MnAl8Fe12Sn3 (Pm)
functional: ML-r2SCAN meta-GGA
Drude plasma energy ħΩ_p: 2.65 eV

Y2Ru3Si5 (Ibam)
functional: ML-r2SCAN meta-GGA
Drude plasma energy ħΩ_p: 1.55 eV

tetragonal VNi4P2 (P42/mnm)
functional: ML-r2SCAN meta-GGA
Drude plasma energy ħΩ_p: 2.28 eV

Zr2Pt9Au (P-62m)
functional: ML-r2SCAN meta-GGA
Drude plasma energy ħΩ_p: 3.68 eV

Sr5Au2Ga (I4/mcm)
functional: ML-r2SCAN meta-GGA
Drude plasma energy ħΩ_p: 2.06 eV

rhombohedral PtIrTe3 (R-3m)
functional: ML-r2SCAN+rVV10
Drude plasma energy ħΩ_p: 4.27 eV

orthorhombic Ta6Zn5 (Ibam)
functional: ML-r2SCAN meta-GGA
ħω_p (r²SCAN): 2.91 eV

Y8PI3Se3 (R-3m)
functional: ML-r2SCAN+rVV10
Drude plasma energy ħΩ_p: 2.14 eV